compound  space group  case  method  result
AlPb2CuS4  I-4  at 300 K  ML-r2SCAN  isotopically pure lattice thermal conductivity 0.75 W/(m·K)
AlAsSe3  P21/m  at 300 K  ML-r2SCAN+rVV10  isotopically pure lattice thermal conductivity 3.02 W/(m·K)
Cu2Ge2O5  Cc  temperature: 300  ML-r2SCAN  mean κ_lat at 300 K with no phonon–isotope scattering (r2SCAN phonon BTE) 2.34 W/(m·K)
Mn8Zr3Ba6O28  Amm2  -  ML-r2SCAN  mean κ_lat at 300 K with no phonon–isotope scattering (r2SCAN phonon BTE) 5.2 W/(m·K)
Cs6ZnO4  P42/nmc  at 300 K  ML-r2SCAN  isotopically pure lattice thermal conductivity 0.65 W/(m·K)
MgBiO3  R3  at 300 K  ML-r2SCAN+U  isotopically pure lattice thermal conductivity 3.6 W/(m·K)
YN  P21/m  at 300 K  ML-r2SCAN  isotopically pure lattice thermal conductivity 19.0 W/(m·K)
InAuS2  P2/c  -  ML-r2SCAN  mean κ_lat at 300 K with no phonon–isotope scattering (r2SCAN phonon BTE) 3.8 W/(m·K)